Surrogate-model predictions

2H-molybdenum disulfide [P6₃/mmc], F atom occupying a S lattice site paired with a K atom occupying a Mo lattice site (F_{S}–K_{Mo}) by ML-DFT-HSE06 (remark: shallow levels aren't counted) → double acceptor level (-2/-1) above Ev 0.75 eV
bixbyite indium oxide, Ge atom occupying an In lattice site paired with a P atom occupying an In lattice site (Ge_{In}–P_{In}) by ML-DFT-HSE06 → pair binding energy (isolated defects minus complex) for Fermi level at the host's own trapped hole's level -0.09 eV
hexagonal La2O3 [P-3m1], Hf on La's site next to P on O's site by ML-predicted DFT-HSE06 (remark: shallow levels aren't counted) → transition level (0/+2) above Ev 2.64 eV
monoclinic ZrO2 [P21/c], Cd on Zr's site next to Ge on Zr's site by surrogate DFT-HSE06 → pair binding energy (isolated defects minus complex) for Cd_{Zr}[0] + Ge_{Zr}[0] → (Cd_{Zr}-Ge_{Zr})[0] 0.64 eV